Machine-learning estimates, not calculations

{"formula": "monoclinic hafnium oxide", "case": "(Zr_Hf–H_i) defect complex", "xc": "ML-HSE06", "binding energy (positive if they attract) (Fermi level at the conduction band's bottom) [eV]": 0}